Estimates for ideal, clean interfaces

{"formula": "P63/mmc C(0001) on Pm-3m FeRh(100)", "xc": "ML-estimated r²SCAN+rVV10", "work of separation [J/m²]": 1.36}
{"formula": "Cu3Al (100) on top of TiTc (100)", "xc": "ML-estimated r²SCAN+rVV10", "work of separation [J/m²]": 3.58}
{"formula": "P4/mmm BaNb4O6(001) on P63mc MoN(10-10)", "xc": "ML-estimated r²SCAN+rVV10", "work of separation [J/m²]": 2.06}
{"formula": "InPS4 (100) on top of hexagonal GaN (10-10)", "xc": "ML-estimated r²SCAN+rVV10", "work of separation [J/m²]": 0.59}